- glassy Hf₁₆.₁Si₁₂.₃Y₄.₅La₁.₄O₆₅.₇: ML-DFT (r2SCAN) (remark: a learned potential made the glass) static dielectric constant 12.5
- glassy Si₂₁.₆Al₁₀.₆Sr₄.₄O₆₃.₄: ML-r²SCAN+rVV10 (remark: a learned potential made the glass) formation energy -3.10 eV/atom